Crystal & Method & Interface energy [J/m²] \\
\hline
InAs(001)–TaS$_2$ interface & ML-r2SCAN meta-GGA & 0.4 \\